Estimates from a network trained on simulations for known or invented materials (not first-principles results)

Calculations on single-layer PdS2 on a Co(0001) electrode with ML-r2SCAN+rVV10 yield a work per unit area to rigidly separate the interface of 2.22 J/m².

Calculations on CrTi2S4 (space group P63/mcm) with ML-r2SCAN yield a ħω_p of 1.86 eV.

Calculations on monoclinic Bi3Sb3S2Br7Cl7 (space group P21/m) with ML-r2SCAN+rVV10 yield a predicted E_g of 2.45 eV.

With ML-HSE06 with spin–orbit coupling, we obtain for the InGaP (75% In)/Al0.375Ga0.625As0.6875Sb0.3125 heterojunction (substrate: GaP0.75Sb0.25(001)) (remark: this method failed a lab check) a barrier height for holes going from the first layer to the second layer of -0.70 eV.

Calculations on rhombohedral ErRbO2 (space group R-3m) with ML-r2SCAN and HSE06 yield an ε(0) of 13.9.

With an ML model of a dielectric-dependent hybrid with spin–orbit coupling, we obtain for the SrHf0.75Ti0.25O3/SrZr0.25Ge0.75O3 heterojunction (substrate: BaSn0.75Ge0.25O3(001)) (remark: this method failed a lab check) a barrier height for holes going from the first layer to the second layer of -0.38 eV.

Calculations on PdSi on an AlGaN2(0001) substrate with ML-r2SCAN with HSE06 band edges (remark: this method failed a lab check) yield an n-type Schottky barrier height of 1.69 eV.

With ML-HSE06 with spin–orbit coupling, we obtain for the AlAs/In0.5Ga0.5As0.9375P0.0625 heterojunction (substrate: GaAs(001)) (remark: this method failed a lab check) a barrier height for holes going from the first layer to the second layer of -0.72 eV.